# Surrogate-model predictions (not simulated directly)

AlAs0.4375Sb0.5625/In0.625Al0.375As0.875P0.125 on InP(110) / ML-HSE06 + SOC (remark: this method failed a lab check) / electron barrier from the first layer into the second: -0.43 eV
cesium aluminum sulfide CsAlS₂ (I4/mcm, tetragonal) / ML-r²SCAN / electronic permittivity by r2SCAN: 3.65
film of cubic LuMg (100) on cubic LaMg (110) / ML-r2SCAN+rVV10 (remark: this method failed a lab check) / work of separation: 1.82 J/m²
Ba3Hf4Sn2SO16 (P21/m) / ML-r2SCAN and r2SCAN+rVV10 / static permittivity: 19.6
interface of β-Al₁.₅In₀.₅O₃ with β-In₀.₂₅Ga₁.₇₅O₃, pseudomorphic on β-Ga₂O₃(001) / an ML model of a dielectric-dependent hybrid + SOC (remark: this method failed a lab check) / hole barrier from the first layer into the second: -0.28 eV
Ga₁₃Ge₁₈S₆₉ glass / ML-r2SCAN+D3 (remark: a learned potential made the glass) / predicted gap without tail states: 2.09 eV
tungsten palladium osmium boride WPdOsB (Cmc2₁, orthorhombic), (110) facet / ML-r²SCAN / surface energy: 2.46 J/m²
GdAsS₄ (I4₁/acd, tetragonal), at T = 300 K / ML-r²SCAN / isotopically pure lattice thermal conductivity: 1.45 W/(m K)
Mo₃Na₂Te₃O₁₆ (C2, monoclinic) / ML-r²SCAN / mean electron mass: 5.4 electron masses
V₂C on GaP (110) / ML-r²SCAN / interface energy: 1.36 J/m²
Al₃Mg₅CaK₃P₈ (P1, triclinic) / ML-r²SCAN / predicted band gap: 2.05 eV
B₂O₃-Ta₂O₅ glass (37 mol% Ta₂O₅, balance B₂O₃) / ML-r2SCAN+rVV10 (remark: a learned potential made the glass) / formation energy: -2.71 eV/atom